compound; space group; functional; formation energy [eV/atom]
Ca2 Ga4 O18 Ti5; Cccm, #66; ML-r2SCAN; -2.91
Ca9 Cu4 La3 Ni8; Pmmm, #47; ML-MS2; -0.13
ScPt3Nb4; P4/mmm; ML-r2SCAN; -0.64
Co1 Nb2 Ta4 W2 Zn3; Pm, #6; ML-r2SCAN; -0.06
Fe1 Rh2 Te4; C2/m, #12; ML-r2SCAN+rVV10; -0.29
Al1 B2 Mg2 Pt5; Pmmm, #47; ML-r2SCAN; -0.70
Ba1 Br2 O6 Se2; P-3m1, #164; ML-r2SCAN; -1.15
Cr1 Hf2; Fmmm, #69; ML-r2SCAN; 0.09
Ca4In2Al; R-3m; ML-r2SCAN; -0.38
Pt3 Sc2 Y1; C2/m, #12; ML-r2SCAN; -1.27
I6 Li2 Zr1; Cm, #8; ML-r2SCAN+rVV10; -1.21
Pt5 Rh1; P4/mmm, #123; ML-r2SCAN; 0.00
C3 N1 Ti3 V1; R3m, #160; ML-r2SCAN; -1.15
Al1 Au3 Ti1; Pm-3m, #221; ML-r2SCAN; -0.33
Al11 Rh1 Zn1 Zr6; I41/amd, #141; ML-r2SCAN; -0.62
Al2 La1 O6 Y1; Pmn21, #31; ML-HSE06; -3.47